Estimated by a model fitted to DFT

Within ML-HSE06, a complex of one Li atom in place of a host Hf atom and an extra C atom between lattice sites at nearest-neighbour separation in monoclinic HfO2 (remark: shallow levels aren't counted) is found to have a transition level for -1/-2 relative to the VBM of 3.96 eV.